These calculated values have been blurred a little, so none is exact

Formula & System & Functional & Transition level below conduction band (+1/0) [eV] \\
\hline
α-quartz SiO2 & Mg on Si's site next to a vacancy of O & approximate HSE06 & 6.93 \\